Surrogate-model predictions

* WTe2(001) on a MoB2(01-12) substrate: estimated r2SCAN+rVV10 work of separation 1.18 J/m²
* RbTmO2(10-11) on a MgGeAs2(110) substrate: estimated r2SCAN+rVV10 work of separation 0.75 J/m²
* Os(0001) on a Ti3SiC2(0001) substrate: estimated r2SCAN+rVV10 work of separation 5.67 J/m²
* ScNi2(110) on a SrCN2(11-20) substrate: estimated r2SCAN+rVV10 (remark: this method failed a lab check: work of separation) work of separation 1.25 J/m²
* Pd2Si(11-21) on a ZnV2O6(201) substrate: estimated r2SCAN+rVV10 (remark: this method failed a lab check: work of separation) work of separation 1.02 J/m²
* ThP(100) on a NaTlO2(10-14) substrate: estimated r2SCAN+rVV10 (remark: this method failed a lab check: work of separation) work of separation 2.89 J/m²
* Cu3Au(111) bonded to NaF(001): estimated r2SCAN+rVV10 (remark: this method failed a lab check: a work of adhesion's change between two substrates) work of separation 0.4 J/m²
* Pm-3m TaIr3(111) on P6/mmm LaCu2(0001): estimated r2SCAN+rVV10 work of separation 3.73 J/m²
* I4/mcm Fe2B(001) on Fm-3m Ag(110): estimated r2SCAN+rVV10 work of separation 2.36 J/m²
* P63/mmc Ho(0001) on Imma BaAg2(011): estimated r2SCAN+rVV10 work of separation 1.62 J/m²
* Fm-3m Co(110) on I-42d CuBS2(101): estimated r2SCAN+rVV10 (remark: this method failed a lab check: work of separation) work of separation 2.27 J/m²
* Cmcm CrB(010) on F-43m CdS(100): estimated r2SCAN+rVV10 (remark: this method failed a lab check: work of separation) work of separation 2.35 J/m²
* P63/mmc Ti3SiC2(0001) on Fm-3m ZrB12(111): estimated r2SCAN+rVV10 work of separation 8.38 J/m²
* Cmcm ScGe(001) on Pm-3m NbO(100): estimated r2SCAN+rVV10 work of separation 2.71 J/m²
* WN(10-10) on a Gd3GaO6(110) substrate: estimated r2SCAN+rVV10 (remark: this method failed a lab check: work of separation) work of separation 0.87 J/m²
* ZnPtF6(01-12) on a Si2N2O(100) substrate: estimated r2SCAN+rVV10 work of separation 2.54 J/m²